Crystal & Symmetry & System & Functional & Remark & Result \\
\hline
single-layer tin monoxide/rhodium(110) interface & - & - & ML-r2SCAN+rVV10 with HSE06 band edges & this method failed a lab check & electron injection barrier 2.12 eV \\
lanthanum bromide & P3̄c1, no. 165 & - & ML-r2SCAN0 & - & ε_s 9.3 \\
Ac₆SeAg₂ & P2₁/c, no. 14 & - & ML-DFT-r2SCAN & - & enthalpy of formation -0.53 eV atom⁻¹ \\
Ga₅In₃O₁₂ & Cm, no. 8 & - & ML-G0W0 with spin-orbit coupling & - & estimated band-gap energy 3.83 eV \\
CuYCs₂Cl₆ & Fm3̄m, no. 225 & - & ML-r2SCAN+rVV10 & - & hole effective mass 3.5 m₀ \\
Os₄MgSi₆ & I4̄2m, no. 121 & - & ML-DFT-HSE06 & - & estimated band-gap energy 0.92 eV \\
PtIrGe & F4̄3m, no. 216 & - & ML-DFT-r2SCAN & - & G-modulus 75 GPa \\
PtMn₂Ba₄O₁₀ & Cmce, no. 64 & - & ML-r2SCAN+U & - & m_e* 7.6 m₀ \\
TiAu₃O₄ & P4̄3m, no. 215 & - & ML-PBEsol+SOC & - & electron-phonon resistivity at 300 K 88 μΩ-cm \\
NiSrHf₂O₆ & P2₁, no. 4 & - & ML-DFT-HSE06 & - & estimated band-gap energy 5.18 eV \\
ZrZnK₂S₄ & Cm, no. 8 & (110) facet & ML-r2SCAN+rVV10 & - & surface energy γ 0.49 J/m² \\
amorphous Hf65Si18Al17 oxynitride with 28% N & - & - & ML-r2SCAN+rVV10 & a learned potential made the glass & per-atom formation energy -2.91 eV atom⁻¹ \\
Ag₃Sr on top of amorphous zirconia, with 7 interfacial O atoms per nm² & - & - & ML-DFT-r2SCAN & a learned potential made the glass; this method failed a lab check & metal gate effective work function 4.38 eV \\
NbZn₂LaN₄ & I4̄2m, no. 121 & - & ML-DFT-HSE06 & - & estimated band-gap energy 2.69 eV \\
Bi₀.₅Y₀.₅ScO₃/potassium niobate interface, coherently strained to (001)-oriented Ba₀.₅Pb₀.₅Hf₀.₂₅Sn₀.₇₅O₃ & - & - & an ML model of a dielectric-dependent hybrid+SOC & this method failed a lab check & CBO (KNbO₃ relative to Y₀.₅Bi₀.₅ScO₃) -1.82 eV \\
Rb6Bi3Sb3Te13S2 & R-3 & - & ML-r2SCAN+rVV10 & without LO-TO splitting & highest Γ-point phonon frequency 268 1/cm \\